Task: estimate the ML-r2SCAN+rVV10 result for amorphous Si42Ge33Nb25 oxide (remark: a learned potential made the glass).
Answer: mass density ρ$_m$ 3.16 g/cm³

Q: What does ML-r2SCAN meta-GGA give for a (11$\bar{2}$0) slab of rhombohedral Ba$_4$PtO$_6$ (space group R$\bar{3}$c, #167)?
A: The ionisation energy is 2.67 eV.

Task: estimate the ML-r2SCAN meta-GGA result for the (10-12) surface of LiBaSn (space group P63/mmc).
Answer: workfunction 2.88 eV

Q: What does ML-SCAN give for tetragonal Sr$_{16}$VSe$_{11}$S$_4$ (space group P4mm, #99)?
A: The enthalpy of formation is -2.19 eV/atom.

Q: What does ML-r2SCAN meta-GGA give for a-Al$_2$O$_3$-MgO-SiO$_2$ (molar ratio 34.2:43:22.8) (remark: a learned potential made the glass)?
A: The estimated E$_g$ including tail states is 3.99 eV.

Task: estimate the ML-r2SCAN with hybrid band edges result for the amorphous Zn$_{0.8}$Ti$_{0.2}$O$_{1.03}$N$_{0.11}$/GaN interface (remark: a learned potential made the glass; this method failed a lab check).
Answer: conduction band offset (CBO, barrier for electrons) 0.01 eV

Task: estimate the ML-r2SCAN+rVV10 result for triclinic Mg$_2$(VO$_4$)(OH) (space group P$\bar{1}$, #2).
Answer: bulk modulus B 82 GPa

Task: estimate the ML model of the study of adsorption in HSE06 (starting from r2SCAN's structures) result for a (121) slab of orthorhombic La$_2$GaFe$_2$ (space group Immm, #71).
Answer: chlorine adsorption energy calculated with the HSE06 hybrid functional -2.61 eV

Task: estimate the ML model of a learned potential result for a-SiO$_2$-La$_2$O$_3$-Al$_2$O$_3$-Ta$_2$O$_5$ (molar ratio 56.1:18.7:15.1:10.1).
Answer: ρ$_{mass}$ 4.40 g/cm³

Task: estimate the ML-HSE06 hybrid DFT result for monoclinic C$_{14}$H$_{13}$N$_3$O$_3$ (space group Cc, #9).
Answer: estimated bandgap energy 3.21 eV

Q: What does ML-r2SCAN meta-GGA give for the B impurity in Ru at T = 500 K?
A: The grain-boundary segregation free energy ΔG$_{seg}$ is -1.69 eV.

Q: What does ML-r2SCAN+rVV10 give for monoclinic LiTlHgS$_2$ (space group C2/m, #12)?
A: The effective mass of electrons is 0.36 m_e.

Q: What does ML-r2SCAN+rVV10 give for a-Al$_2$O$_3$-SiO$_2$-HfO$_2$ (molar ratio 43.9:33.1:23) (remark: a learned potential made the glass)?
A: The mass density ρ$_m$ is 4.15 g/cm³.

Q: What does ML-HSE06 + SOC give for Y2CdTi2S7 (space group C2/m)?
A: The effective mass of electrons is 1.13 m_e.

Task: estimate the ML-DD-r2SCANH with spin-orbit coupling result for orthorhombic Fr$_3$KHf$_2$O$_6$ (space group Pmc2$_1$, #26).
Answer: estimated bandgap energy 5.90 eV

Q: What does ML-r2SCAN with HSE06's shift give for a-Te$_{48}$In$_{45}$As$_7$ (remark: a learned potential made the glass; this method failed a lab check)?
A: The estimated Tauc bandgap E$_g$ is 0.62 eV.

Task: estimate the ML-r2SCAN meta-GGA result for crystalline W$_3$TiN$_4$ on amorphous HfO$_2$, interfacial oxygen 2 nm⁻² (remark: a learned potential made the glass).
Answer: unrelaxed W$_{sep}$ 3.67 J/m^2

Q: What does ML-r2SCAN with HSE06's shift give for a-SnO$_2$-SiO$_2$-In$_2$O$_3$-Ga$_2$O$_3$ (molar ratio 66.3:21.3:8.4:3.9) (remark: a learned potential made the glass; this method failed a lab check)?
A: The estimated Tauc bandgap E$_g$ is 2.70 eV.

Task: estimate the ML-r2SCAN meta-GGA result for a (11$\bar{2}$0) slab of hexagonal Zr$_5$CuIn$_3$ (space group P6$_3$/mcm, #193).
Answer: γ$_{surf}$ 1.62 J/m^2

Task: estimate the ML model of the study of a defect (r2SCAN+rVV10, against HSE06's band edges) result for Be on B's site in BN (space group P63/mmc) (remark: further charges may be stable).
Answer: ΔE$_f$ of the defect at midgap under optimal growth conditions for its formation 1.52 eV

Task: estimate the ML-r2SCAN+rVV10 result for a-Te$_{76}$As$_{19}$Se$_5$ (remark: a learned potential made the glass).
Answer: Young modulus 18.7 GPa

Q: What does ML-r2SCAN meta-GGA give for monoclinic SrScGaSiO$_6$ (space group P2$_1$/c, #14)?
A: The effective hole mass is 6.1 m_e.

Task: estimate the ML-r2SCAN+rVV10 result for cubic Sn$_5$Te$_4$ (space group P$\bar{4}$3m, #215).
Answer: enthalpy of formation -0.11 eV/atom

Q: What does ML-RPBE give for a (100) slab of orthorhombic Y$_2$Rh$_2$Zn (space group Immm, #71)?
A: The E$_{ads}$(O) from RPBE is -1.92 eV.